A machine-learned model estimated all of the following values to approximate the stated functional; they are not calculations or measurements. Some random noise has been added.

The short answer is that the ML-estimated r2SCAN best-site segregation energy for Al on a host lattice site sitting between the Sn film and the Si(111) surface (remark: an idealized interface) is -0.5 eV.
Result for the C_i defect placed at the Ir-on-Ge(001) interface (remark: an idealized interface), ML-estimated r2SCAN level, dopant segregation energy (best interface site relative to the semiconductor interior, negative if the interface is preferred): -2.8 eV.
Note on Cl at an interstitial site sitting between the LaZn5 film and the Ge(001) surface (remark: an idealized interface): best-site segregation energy (interface minus semiconductor interior) with ML-estimated r2SCAN is about -3.5 eV.
Using ML-estimated r2SCAN, we find that the segregation energy (best interface site versus semiconductor bulk, negative values favour pile-up) for an extra Nb atom between lattice sites at the boundary between Si(001) and a film of amorphous Sc0.9Al0.1O1.5 (remark: an idealized interface; a learned potential made the glass) is 0.4 eV.
With exchange and correlation described by ML-estimated r2SCAN, the dopant segregation energy (positive if the dopant prefers the semiconductor interior to every interface site) for interstitial Zn located at the Si(001)/amorphous Lu0.8Ti0.2O1.6 boundary (remark: an idealized interface; a learned potential made the glass) is -1.4 eV.
